Predictions of a model fitted to DFT for possibly hypothetical materials (not simulated directly).

ML-r²SCAN run on Ir2MnMgN in C2/c finished: ε2^inter(1.5 eV) = 26.2
ML-r²SCAN with spin–orbit coupling run on RbHIF in Cm finished: spin-splitting energy ΔE (VB) = 0.85 meV
ML-r²SCAN run on Si2O3Te in P2_1 finished: conduction-band polaron binding energy = 122 meV
ML-r²SCAN+U run on sodium cobalt orthosilicate in Pca2_1 finished: gap to the next-higher conduction band in the same spin channel = 0.60 eV